These calculated values have been blurred a little, so none is exact

approximate HSE06 run on polar orthorhombic HfO2 (#29), strontium–tantalum defect pair (Sr_Hf–Ta_Hf) (remark: some electrons of Sr_Hf–Ta_Hf(-5) may be the host's own; Sr_Hf–Ta_Hf(-5) may not be converged; some electrons of Ta_Hf(-3) may be the host's own) finished: binding energy of the complex (Sr_Hf⁻² + Ta_Hf⁻³ -> (Sr_Hf–Ta_Hf)⁻⁵, isolated defects minus complex) = -0.44 eV
approximate HSE06 run on 4H-SiC (P63mc), B on Si's site next to interstitial O (remark: B_Si–O_i can rearrange into a lower defect) finished: binding energy of the complex (Fermi energy at mid-gap, isolated defects minus complex) = 1.14 eV